- a-SiO<sub>2</sub>/a-HfO<sub>2</sub> heterostructure with a ternary oxide interlayer of 75 cation% Pr and 25 cation% Yb: ML-r2SCAN meta-GGA (remark: a learned potential made the glass; this method failed a lab check; the HfO2 is largely crystalline) V<sub>th</sub> shift -0.533 V
- a-SiO<sub>2</sub>/a-HfO<sub>2</sub> heterostructure with a ternary oxide interlayer of 50 cation% Ra and 50 cation% U: ML-r2SCAN meta-GGA (remark: a learned potential made the glass; this method failed a lab check; the HfO2 is largely crystalline) V<sub>th</sub> shift -0.567 V
- amorphous SiO<sub>2</sub>–HfO<sub>2</sub> dielectric stack whose Ta–Pa–O interlayer contains 3.6×10¹⁴ cations per square centimetre (50% Ta and 50% Pa): ML-r2SCAN meta-GGA (remark: a learned potential made the glass; this method failed a lab check; the HfO2 is largely crystalline) V<sub>th</sub> shift -0.207 V
- a-SiO<sub>2</sub>/a-HfO<sub>2</sub> heterostructure with a ternary oxide interlayer of 75 cation% Sr and 25 cation% Y: ML-r2SCAN meta-GGA (remark: a learned potential made the glass; this method failed a lab check; the HfO2 is largely crystalline) V<sub>th</sub> shift -1.012 V
- a-SiO<sub>2</sub>/a-HfO<sub>2</sub> heterostructure with a ternary oxide interlayer of 75 cation% Ag and 25 cation% Ga: ML-r2SCAN meta-GGA (remark: a learned potential made the glass; this method failed a lab check; the HfO2 is largely crystalline) V<sub>th</sub> shift -0.795 V
- a-SiO<sub>2</sub>/a-HfO<sub>2</sub> heterostructure with a ternary oxide interlayer of 75 cation% Rb and 25 cation% Mg: ML-r2SCAN meta-GGA (remark: a learned potential made the glass; this method failed a lab check; the HfO2 is largely crystalline) V<sub>th</sub> shift -1.785 V
- a-SiO<sub>2</sub>/a-HfO<sub>2</sub> heterostructure with a ternary oxide interlayer of 50 cation% Lu and 50 cation% Ti: ML-r2SCAN meta-GGA (remark: a learned potential made the glass; this method failed a lab check; the HfO2 is largely crystalline) V<sub>th</sub> shift -0.091 V
- a-SiO<sub>2</sub>/a-HfO<sub>2</sub> (Sm oxide layer, 3.6×10¹⁴ cations cm⁻²): ML-r2SCAN meta-GGA (remark: a learned potential made the glass; this method failed a lab check; the HfO2 is largely crystalline) V<sub>th</sub> shift -0.492 V
- a-SiO<sub>2</sub>/a-HfO<sub>2</sub> heterostructure with a ternary oxide interlayer of 75 cation% Ta and 25 cation% Cs: ML-r2SCAN meta-GGA (remark: a learned potential made the glass; this method failed a lab check; the HfO2 is largely crystalline) V<sub>th</sub> shift -0.804 V
- amorphous SiO2/HfO2 with an oxide layer of 75% Ac and 25% Zr: ML-r2SCAN meta-GGA (remark: a learned potential made the glass; this method failed a lab check; the HfO2 is largely crystalline) V<sub>th</sub> shift -0.507 V
- a-SiO<sub>2</sub>/a-HfO<sub>2</sub> heterostructure with a ternary oxide interlayer of 50 cation% Ba and 50 cation% Ti: ML-r2SCAN meta-GGA (remark: a learned potential made the glass; this method failed a lab check; the HfO2 is largely crystalline) V<sub>th</sub> shift -0.776 V
- a-SiO<sub>2</sub>/a-HfO<sub>2</sub> heterostructure with a ternary oxide interlayer of 75 cation% Ge and 25 cation% Tb: ML-r2SCAN meta-GGA (remark: a learned potential made the glass; this method failed a lab check; the HfO2 is largely crystalline) V<sub>th</sub> shift -0.134 V